Machine-learning estimates, not calculations

AuSn(0001)/K(111) junction
functional: estimated r2SCAN+rVV10
ideal work of separation (W_sep): 1.34 J m-2

LiPb(11-20)/TaN(10-11) [P-62m] junction
functional: estimated r2SCAN+rVV10
ideal work of separation (W_sep): 1.79 J m-2

I4/m Ga2Te5(100) on P-3m1 AgScSe2(0001)
functional: estimated r2SCAN+rVV10
ideal work of separation (W_sep): 0.65 J m-2

Sr2Ta2O7(010)/OsSi(110) junction
functional: estimated r2SCAN+rVV10
ideal work of separation (W_sep): 0.92 J m-2

P6/mmm YCu5(0001) on F-43m InAs(110)
functional: estimated r2SCAN+rVV10
remark: this method failed a lab check: work of separation
ideal work of separation (W_sep): 1.78 J m-2

cubic CdS(110)/ZnAl2O4(110) junction
functional: estimated r2SCAN+rVV10
ideal work of separation (W_sep): 0.99 J m-2

NiSi(001)/RbAgO(110) junction
functional: estimated r2SCAN+rVV10
remark: this method failed a lab check: work of separation
ideal work of separation (W_sep): 1.08 J m-2

CoGe2(110)/Ti3AlC2(0001) junction
functional: estimated r2SCAN+rVV10
ideal work of separation (W_sep): 4.59 J m-2